Surrogate-model predictions

4H-SiC, Au on Si's site next to Ge on Si's site by ML-predicted HSE06 (remark: shallow levels aren't counted) => 0/-1 charge-state transition energy above the VBM 0.86 eV